Estimates, from a fitted model

# ML-estimated ΔH_f [eV/atom]; ML-estimated thermal conductivity [W/(m K)]
BAsSe3: -0.19 2.06
Hg2Mo3: 0.18 22.8
OsGa: -0.13 40.4
Ni9Au: -0.02 100
AlSiMo: -0.44 13.5
Cs4KDy3Cl14: -2.54 0.63
EuSeI: -1.79 1.30
TaRu3: -0.22 44.5